Estimated by a model fitted to DFT

Within surrogate r²SCAN+rVV10, NbAs(101) [I41md] deposited on TaB2(10-11) [P6/mmm] is found to have a W_sep of 2.3 J m⁻².